Within ML-r2SCAN+rVV10 shifted to the HSE06 gap, monoclinic C₁₈H₁₄IF₃O₂ [P2₁, #4] is found to have an E_onset (direct absorption, α = 1/μm) of 4.15 eV.

tetragonal Ba₂SnSi₂O₈ [P4bm, #100] was studied in ML-r2SCAN+U shifted to the HSE06 gap, where its E_onset (direct absorption, α = 1/μm) equals 5.74 eV.

SrP2F12 [C2] was studied in ML-r2SCAN+rVV10 shifted to the HSE06 gap, where its E_onset (direct absorption, α = 1/μm) equals 9.88 eV.

Within ML-r2SCAN+rVV10 shifted to the HSE06 gap, K4SiS4 [P42/nmc] is found to have an E_onset (direct absorption, α = 1/μm) of 4.54 eV.

Within ML-r2SCAN+rVV10 shifted to the HSE06 gap, monoclinic cesium gold bromide (Cs₃Au₂Br₁₁) [P2₁/c, #14] is found to have an E_onset (direct absorption, α = 1/μm) of 2.33 eV.

Within ML-r2SCAN+U shifted to the HSE06 gap, Ce8At4SI4O7 [Pmc21] is found to have an E_onset (direct absorption, α = 1/μm) of 3.13 eV.

Within ML-r2SCAN+U shifted to the HSE06 gap, triclinic Cr₂Ga₂Mo₃RhO₁₆ [P1̄, #2] is found to have an E_onset (direct absorption, α = 1/μm) of 2.48 eV.

Within ML-r2SCAN shifted to the HSE06 gap, rhombohedral strontium ruthenium fluoride (SrRuF₆) [R3̄m, #166] is found to have an E_onset (direct absorption, α = 1/μm) of 2.78 eV.

SrHg2CdF8 [I-4m2] was studied in ML-r2SCAN shifted to the HSE06 gap, where its E_onset (direct absorption, α = 1/μm) equals 4.77 eV.

rhombohedral Ba₂ScSO₆ [R3̄, #148] was studied in ML-r2SCAN+U shifted to the HSE06 gap, where its E_onset (direct absorption, α = 1/μm) equals 3.36 eV.

Within ML-r2SCAN shifted to the HSE06 gap, cubic calcium scandium oxide (CaSc₂O₄) [Fd3̄m, #227] is found to have an E_onset (direct absorption, α = 1/μm) of 5.92 eV.

Within ML-r2SCAN shifted to the HSE06 gap + spin-orbit coupling, triclinic BaBi₆O₄(AsO₄)₄ [P1̄, #2] is found to have an E_onset (direct absorption, α = 1/μm) of 4.29 eV.

Within ML-r2SCAN shifted to the HSE06 gap, triclinic magnesium aluminum chloride (MgAlCl₅) [P1̄, #2] is found to have an E_onset (direct absorption, α = 1/μm) of 6.73 eV.

hexagonal barium bismuth magnesium oxide (Ba₃Bi₂MgO₉) [P6₃/mmc, #194] was studied in ML-r2SCAN+rVV10 shifted to the HSE06 gap, where its E_onset (direct absorption, α = 1/μm) equals 2.90 eV.

CsTlInWF6 [P-1] was studied in ML-r2SCAN+U shifted to the HSE06 gap, where its E_onset (direct absorption, α = 1/μm) equals 2.69 eV.

tetragonal Tl₂NiBr₂F₂ [I4/mmm, #139] was studied in ML-r2SCAN+rVV10 shifted to the HSE06 gap, where its E_onset (direct absorption, α = 1/μm) equals 3.43 eV.